{"compound": "Ba3Mg3Al8", "space_group": "Immm", "system": "(114) surface", "method": "ML-r2SCAN meta-GGA", "surface energy per unit area [J m⁻²]": 0.8}
{"compound": "amorphous Sb oxynitride with 24% N", "method": "ML-r2SCAN meta-GGA", "remark": "a learned potential made the glass", "predicted band gap including tail states [eV]": 2.0}